* amorphous In57Se24Zn19 oxide: ML-r2SCAN+rVV10 (remark: a learned potential made the glass) ΔE_form -1.7 eV atom⁻¹
* TaO6Fe(211) in Pm-3: ML-r2SCAN E_surf 0.4 J/m²